Values estimated by a neural network (not calculations).

## amorphous Mo52W32Ca16
ML-r²SCAN results
remark: a learned potential made the glass
formation energy: 0.48 eV/atom

## amorphous Fe73Co15Cr12
ML-r²SCAN results
remark: a learned potential made the glass
formation energy: 0.18 eV/atom

## a-Si72B18Ti10
ML-r²SCAN results
remark: a learned potential made the glass
formation energy: 0.17 eV/atom

## Ti39Si39Ta22 amorphous alloy
ML-r²SCAN results
remark: a learned potential made the glass
formation energy: -0.45 eV/atom

## amorphous Sb11Sn14Ge12Se63
ML-r2SCAN+rVV10 results
remark: a learned potential made the glass
formation energy: -0.24 eV/atom

## a-Si0.93Zr0.07O0.615N0.923
ML-r2SCAN+rVV10 results
remark: a learned potential made the glass
formation energy: -1.77 eV/atom

## a-Ta71H29 (ρ = 2.209 g/cm³)
ML-r2SCAN+rVV10 results
remark: a learned potential made the glass
formation energy: 0.08 eV/atom

## amorphous 53.8Al2O3–33.8CaO–12.3SiO2 (mol%)
ML-r2SCAN+rVV10 results
remark: a learned potential made the glass
formation energy: -3.25 eV/atom

## amorphous 29Sc2O3–49HfO2–21.9ZrO2 (mol%)
ML-r2SCAN+rVV10 results
remark: a learned potential made the glass
formation energy: -3.75 eV/atom

## amorphous 83.5Y2O3–16.5HfO2 (mol%)
ML-r2SCAN+rVV10 results
remark: a learned potential made the glass
formation energy: -3.77 eV/atom

## a-As31Ge16Se46S7
ML-r2SCAN+rVV10 results
remark: a learned potential made the glass
formation energy: -0.09 eV/atom

## a-Hf0.74Si0.26O0.979N0.68
ML-r2SCAN+rVV10 results
remark: a learned potential made the glass
formation energy: -2.66 eV/atom

## Fe74Al14Ta12 amorphous alloy
ML-r²SCAN results
remark: a learned potential made the glass
formation energy: 0.05 eV/atom

## Ti68Si32 amorphous alloy
ML-r²SCAN results
remark: a learned potential made the glass
formation energy: -0.45 eV/atom

## a-Ge48As21Te31
ML-r2SCAN+rVV10 results
remark: a learned potential made the glass
formation energy: 0.10 eV/atom

## amorphous 53MgO–47SiO2 (mol%)
ML-r2SCAN+rVV10 results
remark: a learned potential made the glass
formation energy: -2.99 eV/atom

## a-Si0.91Ti0.09O0.615N0.923
ML-r2SCAN+rVV10 results
remark: a learned potential made the glass
formation energy: -1.78 eV/atom

## amorphous 78SiO2–13.4In2O3–8.5B2O3 (mol%)
ML-r2SCAN+rVV10 results
remark: a learned potential made the glass
formation energy: -2.63 eV/atom

## amorphous 58.7In2O3–31.7SnO2–9.5ZnO (mol%)
ML-r2SCAN+rVV10 results
remark: a learned potential made the glass
formation energy: -1.76 eV/atom

## amorphous Ge29Si38S33
ML-r2SCAN+rVV10 results
remark: a learned potential made the glass
formation energy: -0.14 eV/atom

## amorphous 41.8B2O3–58.2HfO2 (mol%)
ML-r2SCAN+rVV10 results
remark: a learned potential made the glass
formation energy: -3.07 eV/atom

## amorphous As61B29Al10 oxide
ML-r2SCAN+rVV10 results
remark: a learned potential made the glass
formation energy: -1.93 eV/atom

## a-Ti51Sb27S22
ML-r2SCAN+rVV10 results
remark: a learned potential made the glass
formation energy: -0.72 eV/atom

## amorphous Ge35Si5S33Se27
ML-r2SCAN+rVV10 results
remark: a learned potential made the glass
formation energy: -0.25 eV/atom